# Properties predicted by machine learning for possibly hypothetical materials (not calculations)

We ran ML-r2SCAN+rVV10 on In(101)/Al-terminated Ti₂AlN(0001) (remark: this method failed a lab check) and found that its reversible work per unit area to separate the interface into two free surfaces is 1.53 J m-2.
We ran ML-DFT-r2SCAN on the (131) surface of AgAlCl4 (Cmmm) and found that its E_surf is 0.10 J m-2.
When MgZr₄Pt₅ (P4/mmm, #123) is calculated with ML-DFT-r2SCAN, the estimated energy band gap is 0.00 eV.
When PbHf₂₄Si₇O₆₄ (P4̄2m, #111) (temperature: 300) is calculated with ML-DFT-r2SCAN, the κL (avg., isotopically pure, 300 K, r2SCAN-BTE) is 2.36 W m-1 K-1.